Surrogate-model predictions

| formula | symmetry | system | functional | activation energy for migration [eV] |
|---|---|---|---|---|
| SiC | P63mc | Bi migration by the interstitial mechanism, 4H, charge 0 | ML-predicted HSE06 | 2.01 |